Compound & Symmetry & System & Method & Remark & Result \\
\hline
ML GaS in contact with Ir(110) & - & - & ML-r²SCAN+rVV10 & - & unrelaxed W$_{sep}$ 1.43 J m-2 \\
AuTa$_{4}$Zn & P4/mcc & (110) surface & ML-GGA-PBEsol & - & surface energy γ 2.58 J m-2 \\
EuPSe$_{4}$Tl & P2$_{1}$/m & - & ML-r²SCAN+rVV10 & - & electron effective mass m* 0.58 m0 \\
GeInSe$_{5}$Ta & R-3 & - & ML-r²SCAN & - & predicted energy gap 0.13 eV \\
OS$_{2}$ & Pnnm & - & ML-HSE & - & predicted energy gap 2.89 eV \\
c-BN(001) contacted by YRh & - & - & ML-r²SCAN & - & specific interfacial energy 2.88 J m-2 \\
ScWN3 & P321 & - & ML-HSE & - & predicted energy gap 2.34 eV \\
Br$_{2}$Cl$_{4}$RuTl$_{2}$ & C2/m & - & ML-r²SCAN+rVV10 & - & electron effective mass m* 5.0 m0 \\
Ag2CdSiTeSe3 & Cm & Br on Te's site & ML-HSE & further charges may be stable & ε(0/1+) − E$_{v}$ 1.17 eV \\
AgNaRbSb & R-3 & - & ML-r²SCAN+rVV10 & - & hole effective mass m$_{h}$* 1.42 m0 \\
CuRh$_{5}$Zn$_{6}$ & Immm & - & ML-r²SCAN & - & plasma frequency 5.18 eV \\
BaN$_{2}$Si & Cmce & Ca atom occupying a Ba lattice site (CaBa), optimal growth conditions for forming the defect & ML-r²SCAN with HSE06 band edges & further charges may be stable & formation energy with the Fermi level at midgap 0.34 eV \\
N$_{2}$O$_{2}$Si$_{2}$Sr & Pbcn & Si vacancy (VSi) & ML-r²SCAN with HSE06 band edges & further charges may be stable & ε(1-/0) − E$_{v}$ 2.68 eV \\
Cu$_{4}$O$_{4}$STe & P1 & - & ML-r²SCAN+rVV10 & - & ΔE$_{f}$ -0.72 eV per atom \\
BaCo$_{9}$Ge$_{2}$ & I4$_{1}$/amd & (210) surface & ML-r²SCAN & - & surface energy γ 1.43 J m-2 \\
N$_{16}$O$_{6}$ & C2/c & - & ML-DD-r²SCANH & - & predicted energy gap 5.62 eV \\